Estimated by a model fitted to DFT

At the ML-estimated r²SCAN+rVV10 level, C2/m Lu$_2$Si$_2$O$_7$ (010) on a Pnma BaCl$_2$ (100) substrate shows a work per unit area to separate the interface into two free surfaces of 0.69 J m⁻². At the ML-estimated r²SCAN+rVV10 level, P2$_1$/c MoO$_2$ (010) on an I4/mcm V$_5$Si$_3$ (110) substrate shows a work per unit area to separate the interface into two free surfaces of 3.66 J m⁻². According to ML-estimated r²SCAN+rVV10, I4/mcm Ta2Ni(211) on P6/mmm NbAu2(10-11) has a work per unit area to separate the interface into two free surfaces of 4.14 J m⁻². At the ML-estimated r²SCAN+rVV10 level, R-3m CuInO$_2$ (01-12) on a Cmcm CaPtO$_3$ (001) substrate shows a work per unit area to separate the interface into two free surfaces of 1.61 J m⁻². At the ML-estimated r²SCAN+rVV10 level, P2$_1$/c Ca$_3$WO$_6$ (010) on a Pnma CaSnO$_3$ (001) substrate shows a work per unit area to separate the interface into two free surfaces of 2.66 J m⁻². At the ML-estimated r²SCAN+rVV10 level, Li (110) on top of OsB$_2$ (210) (remark: this method has passed no lab check, and failed one on pairs that react) shows a reversible work per unit area to separate the interface into two free surfaces of 2.66 J m⁻². At the ML-estimated r²SCAN+rVV10 level, Pm-3n Mo$_3$Si (111) on a P-3m1 CaZn$_2$As$_2$ (0001) substrate (remark: this method failed a lab check: work of separation) shows a work per unit area to separate the interface into two free surfaces of 2.88 J m⁻². At the ML-estimated r²SCAN+rVV10 level, I4/mmm TiAl$_3$ (101) on a Fm-3m Li$_3$Sb (111) substrate (remark: this method failed a lab check: work of separation) shows a work per unit area to separate the interface into two free surfaces of 1.29 J m⁻². According to ML-estimated r²SCAN+rVV10, P6$_3$/mmc Pr (0001) on a Fm-3m LaTe (100) substrate has a work per unit area to separate the interface into two free surfaces of 1.24 J m⁻². At the ML-estimated r²SCAN+rVV10 level, P6/mmm LaCu$_2$ (0001) on a Fd-3m Bi$_2$Ir$_2$O$_7$ (111) substrate shows a work per unit area to separate the interface into two free surfaces of 4.14 J m⁻². According to ML-estimated r²SCAN+rVV10, Pm-3m YZn(111) on F-43m InAs(100) (remark: this method failed a lab check: work of separation) has a work per unit area to separate the interface into two free surfaces of 2.74 J m⁻². At the ML-estimated r²SCAN+rVV10 level, Fm-3m Co (110) on a R-3c GaF$_3$ (01-12) substrate (remark: this method failed a lab check: work of separation) shows a work per unit area to separate the interface into two free surfaces of 0.84 J m⁻².